orthorhombic Cr$_4$F$_{20}$LuMn in Imma, No. 74 was studied in ML-HSE06 hybrid DFT, where its predicted bandgap energy equals 1.69 eV.
Within ML-r2SCAN meta-GGA, a neutral Gd vacancy in GdHgCd2 in Cmcm (Gd-rich) is found to have a formation energy E$_f$ of 2.15 eV.